Values estimated by a neural network for possibly hypothetical materials:

ML-r2SCAN with HSE06 band edges run on triclinic CeTi3O8 [P-1], Y-for-Ce substitution (Y_Ce) (remark: further charges may be stable) finished: transition level above valence band (0/-1) = 0.8 eV
ML-r2SCAN with HSE06 band edges run on monoclinic La2HfO5 [P21/c], Eu-for-La substitution (Eu_La) (remark: further charges may be stable) finished: transition level above valence band (0/-1) = 3.6 eV
ML-HSE06 run on cubic gallium arsenide [F-43m], Sn-for-As substitution (Sn_As) (remark: further charges may be stable) finished: transition level above valence band (0/-1) = 0.3 eV
ML-r2SCAN+rVV10 with HSE06 band edges run on RbGa(NH2)4 [P4/n], H vacancy (remark: further charges may be stable) finished: transition level above valence band (0/-1) = 2.8 eV
ML-r2SCAN with HSE06 band edges run on rhombohedral AlWN3 [R-3], vanadium-for-Al substitution (remark: further charges may be stable) finished: transition level above valence band (0/-1) = 2.2 eV
ML-HSE06 run on orthorhombic Mg3V2O5 [Immm], Al-for-Mg substitution (Al_Mg) (remark: further charges may be stable) finished: transition level above valence band (0/-1) = 3.4 eV
ML-HSE06 run on Cu2GaAlSe2S2 [C2], N on S's site (remark: further charges may be stable) finished: transition level above valence band (0/-1) = 0.4 eV
ML-r2SCAN+rVV10 with HSE06 band edges run on CaSe [Fm-3m], I on Se's site (remark: further charges may be stable) finished: transition level above valence band (0/-1) = 3.4 eV
ML-DD-RSH-CAM run on triclinic arsenic triselenide [P-1], F-for-Se substitution (F_Se) (remark: further charges may be stable) finished: transition level above valence band (0/-1) = 1.3 eV
ML-r2SCAN with HSE06 band edges run on Cd5OTe4 [I-4m2], N on Te's site (remark: further charges may be stable) finished: transition level above valence band (0/-1) = 0.3 eV
ML-r2SCAN with HSE06 band edges run on orthorhombic magnesium gallate [Imma], N-for-O substitution (N_O) (remark: further charges may be stable) finished: transition level above valence band (0/-1) = 2.5 eV
ML-r2SCAN+rVV10 with HSE06 band edges run on CdZnSe2 [I-42d], N on Se's site (remark: further charges may be stable) finished: transition level above valence band (0/-1) = 0.1 eV
ML-r2SCAN with HSE06 band edges run on monoclinic In2Ga3AlAs6 [P21], In-on-Ga antisite (In_Ga) (remark: further charges may be stable) finished: transition level above valence band (0/-1) = 1.7 eV
ML-HSE06 run on orthorhombic Ga4SnO7 [Pmn21], In-for-Sn substitution (In_Sn) (remark: further charges may be stable) finished: transition level above valence band (0/-1) = 2.2 eV
ML-HSE06 run on tetragonal SrCa3Lu8O16 [P-4m2], Ca-on-Sr antisite (Ca_Sr) (remark: further charges may be stable) finished: transition level above valence band (0/-1) = 5.2 eV
ML-r2SCAN with HSE06 band edges run on tetragonal magnesium silicon arsenide [I-42d], C-for-As substitution (C_As) (remark: further charges may be stable) finished: transition level above valence band (0/-1) = 0.1 eV